Neural-network predictions for possibly hypothetical materials (not first-principles results)

| formula | symmetry | system | functional | result |
|---|---|---|---|---|
| Sr₂TiO₄(001)–Ir(111) interface | - | - | ML-r²SCAN+rVV10 with HSE06 band edges | n-type Schottky barrier 1.28 eV |
| hexagonal SrCuO₂ | P6₃/mmc, hexagonal | - | ML-r²SCAN+U+rVV10 | shear modulus of elasticity 21.0 GPa |
| RbBeScTe3 | Cmcm | (130) surface | ML-r²SCAN+rVV10 | γ_surf 0.35 J/m^2 |
| monoclinic AgInTeS | Cc, monoclinic | - | ML-r²SCAN+rVV10 | m_h 0.55 m_0 |
| hexagonal HoAu₂ | P6/mmm, hexagonal | - | ML-r²SCAN | intrinsic resistivity at 300 K 19.7 μΩ·cm |
| Y12SiGe3Te8 | Immm | - | ML-r²SCAN+rVV10 | shear modulus of elasticity 41.9 GPa |
| orthorhombic Mo₃Pd₁₃ | Amm2, orthorhombic | - | ML-r²SCAN | estimated energy band gap 0.00 eV |
| triclinic P₁₈H₁₂Dy₂O₁₄ | P1̄, triclinic | - | ML-r²SCAN+rVV10 | electron effective mass m* 3.0 m_0 |